Output of a DFT surrogate for known or invented materials:

| Formula | Space group | System | Method | Remark | Result |
|---|---|---|---|---|---|
| UHfGe2Sb2 | P4mm | - | ML-r²SCAN | - | interband imaginary permittivity ε″ at 1.5 eV 20.8 |
| (110)-oriented LaNdBa2O6 surface | C2/m | from the bulk band edges | ML-r²SCAN | 4f levels left out | conduction band minimum below the vacuum level 0.89 eV |